Machine-learning estimates for known or invented materials (not calculations)

Formula, Symmetry, Functional, Elastic modulus [GPa]
KMg4Te4I, P2_13, ML-r²SCAN+rVV10, 24.4